Surrogate-model predictions

crystal & space group & case & method & remark & result \\
\hline
hexagonal La2O3 & P-3m1 & C at a site normally held by O and an extra Na atom between lattice sites on neighbouring sites & estimated HSE06 & - & defect-pair binding energy for C_O(0) + Na_i(+1) → C_O–Na_i(+1) 0.3 eV \\
silicon & - & Ge_Si-V_Si pair & estimated HSE06 & shallow levels aren't counted & (-1/-2) level measured from the valence band maximum 1.04 eV \\